Surrogate-model predictions

compound  method  remark  ideal work of separation [J m-2]
CaTe(100) (Fm-3m) with a TaRu(101) (P4/mmm) overlayer  ML-r2SCAN+rVV10  this method failed a lab check: work of separation  1.49
Fd-3m YIr2(100) on Cmcm ZrGe2(010)  ML-r2SCAN+rVV10  -  4.14
BaS3(100) (P-421m) with a PdGe(101) (Pnma) overlayer  ML-r2SCAN+rVV10  this method failed a lab check: work of separation  1.07
BaAgSb(10-12) (P63/mmc) with a Ta2C(10-10) (P-3m1) overlayer  ML-r2SCAN+rVV10  this method failed a lab check: work of separation  2.2
ScS(100) (Fm-3m) with a CuAu3(110) (Pm-3m) overlayer  ML-r2SCAN+rVV10  -  1.71
Zr(10-11) (P63/mmc) with a MoSi2(001) (I4/mmm) overlayer  ML-r2SCAN+rVV10  -  4.07
ZnSnSb2(100) (I-42d) with a KCl(100) (Fm-3m) overlayer  ML-r2SCAN+rVV10  -  0.16
HfB2(0001) (P6/mmm) with a MnSb(10-10) (P63/mmc) overlayer  ML-r2SCAN+rVV10  -  2.96
NaMgAs(101) (P4/nmm) with a LaGa2(10-12) (P6/mmm) overlayer  ML-r2SCAN+rVV10  this method failed a lab check: work of separation  1.44
V2AlC(0001) (P63/mmc) with a TiTe2(0001) (P-3m1) overlayer  ML-r2SCAN+rVV10  -  2.1
corundum-type Ga2O3(11−20) covered by K(110)  ML-r2SCAN+rVV10  this method failed a lab check: a work of adhesion's change between two substrates  1.1
P63/mmc Be(10-11) on P63/mmc MoTe2(0001)  ML-r2SCAN+rVV10  this method failed a lab check: work of separation  0.4
NiGe(011) covered by CuZn(110)  ML-r2SCAN+rVV10  this method has passed no lab check, and failed one on pairs that react  2.34
TiAl3(112) (I4/mmm) with a NiSi2(110) (Fm-3m) overlayer  ML-r2SCAN+rVV10  -  2.58
Rb2Se(111) (Fm-3m) with a Mo3Si(100) (Pm-3n) overlayer  ML-r2SCAN+rVV10  this method failed a lab check: work of separation  0.99
NdGaO3(100) (Pnma) with a K2Pt(110) (Fm-3m) overlayer  ML-r2SCAN+rVV10  -  1.24
Sn-terminated CaSnO3(010) covered by Ti(0001)  ML-r2SCAN+rVV10  this method failed a lab check: a work of adhesion's change between two substrates  5.39
LaAlO3(110) (Pm-3m) with a Nd2O2S(0001) (P-3m1) overlayer  ML-r2SCAN+rVV10  -  1.46
HfSi(210) (Pnma) with a Pd7Se4(100) (P21212) overlayer  ML-r2SCAN+rVV10  -  3.02
InAs(110) (F-43m) with a Cu3VS4(110) (P-43m) overlayer  ML-r2SCAN+rVV10  -  0.74
F-43m GaAs(110) on Pnma SrSnO3(001)  ML-r2SCAN+rVV10  -  1.47
Fd-3m ScNi2(100) on Pm-3m YZn(100)  ML-r2SCAN+rVV10  -  3.6
P6/mmm YSi2(11-20) on Im-3m Fe(100)  ML-r2SCAN+rVV10  -  3.61
ZnAl2S4(100) (Fd-3m) with a RuO2(110) (P42/mnm) overlayer  ML-r2SCAN+rVV10  this method failed a lab check: work of separation  1.56